Surrogate-model predictions

Within surrogate r²SCAN+rVV10, a Sb(0001) [R-3m]/HfO2(100) [P42/nmc] stack (remark: this method failed a lab check: work of separation) is found to have a work of separation of 0.5 J m⁻².

Within surrogate r²SCAN+rVV10, a VNi3(001) [I4/mmm]/Pt2Ge(10-10) [P-62m] stack is found to have a work of separation of 4.7 J m⁻².

P4mm PbTiO3(100) on P-4m2 AlInAs2(100) [zincblende (110)] was studied in surrogate r²SCAN+rVV10, where its work of separation equals 1 J m⁻².

a MnGa(001) [P4/mmm]/ScSb(100) [Fm-3m] stack was studied in surrogate r²SCAN+rVV10, where its work of separation equals 2.1 J m⁻².

Within surrogate r²SCAN+rVV10, a MgGeP2(110) [I-42d]/La2TiO5(001) [Pnma] stack is found to have a work of separation of 1.5 J m⁻².

a Ti2C(100) [Fd-3m]/Na(100) [Im-3m] stack was studied in surrogate r²SCAN+rVV10, where its work of separation equals 0.9 J m⁻².

P6/mmm LaZn5(10-10) on P63/mmc Li3P(0001) was studied in surrogate r²SCAN+rVV10 (remark: this method failed a lab check: work of separation), where its work of separation equals 1.2 J m⁻².

a KN3(112) [I4/mcm]/Si3Ge(210) [P-4m2] [diamond structure (310)] stack was studied in surrogate r²SCAN+rVV10, where its work of separation equals 1 J m⁻².

Within surrogate r²SCAN+rVV10, a K2O(111) [Fm-3m]/Rb2Se3(110) [Cmc21] stack is found to have a work of separation of 0.4 J m⁻².

Within surrogate r²SCAN+rVV10, MoO2(−101) (tugarinovite structure) with a Zr(0001) overlayer (remark: this method has passed no lab check, and failed one on pairs that react) is found to have a work of separation of 4 J m⁻².

Within surrogate r²SCAN+rVV10, an Al2O3(100) [C2/m]/KMgF3(100) [Pm-3m] stack is found to have a work of separation of 1.4 J m⁻².

a Ti3Al(0001) [P63/mmc]/CsF(100) [Fm-3m] stack was studied in surrogate r²SCAN+rVV10 (remark: this method failed a lab check: work of separation), where its work of separation equals 0.8 J m⁻².

a CuAlS2(101) [I-42d]/InVO4(010) [Cmcm] stack was studied in surrogate r²SCAN+rVV10, where its work of separation equals 1.4 J m⁻².

Within surrogate r²SCAN+rVV10, Pb(001) on LaOBr(001) (matlockite structure) (remark: this method failed a lab check: a work of adhesion's change between two substrates) is found to have a work of separation of 0.3 J m⁻².

a Mo2GaC(0001) [P63/mmc]/TiB(001) [Pnma] stack was studied in surrogate r²SCAN+rVV10, where its work of separation equals 5.3 J m⁻².

a Pd5B2(100) [C2/c]/Ti(10-10) [P63/mmc] stack was studied in surrogate r²SCAN+rVV10, where its work of separation equals 4.4 J m⁻².

a HoMg(100) [Pm-3m]/Ir2Si(001) [Pnma] stack was studied in surrogate r²SCAN+rVV10, where its work of separation equals 4.1 J m⁻².

Within surrogate r²SCAN+rVV10, a NiB(111) [Cmcm]/LaTe(100) [Fm-3m] stack is found to have a work of separation of 1.8 J m⁻².

Within surrogate r²SCAN+rVV10, a NbN(100) [Fm-3m]/C(111) [Fd-3m] stack (remark: this method failed a lab check: work of separation) is found to have a work of separation of 5 J m⁻².

Within surrogate r²SCAN+rVV10, Pm-3m YPt3(100) on P6/mmm HfB2(10-11) is found to have a work of separation of 4.6 J m⁻².

Within surrogate r²SCAN+rVV10, Fd-3m LiZn(110) on I-42d AgInSe2(110) (remark: this method failed a lab check: work of separation) is found to have a work of separation of 1.5 J m⁻².

Within surrogate r²SCAN+rVV10, a SiO2(10-10) [P3221]/RuAs2(010) [Pnnm] stack is found to have a work of separation of 1.8 J m⁻².

Within surrogate r²SCAN+rVV10, a TmTl(110) [Pm-3m]/TiSi2(021) [Cmcm] stack is found to have a work of separation of 2.2 J m⁻².

Within surrogate r²SCAN+rVV10, Fm-3m RbBr(110) on Ia-3 Sc2O3(110) is found to have a work of separation of 0.5 J m⁻².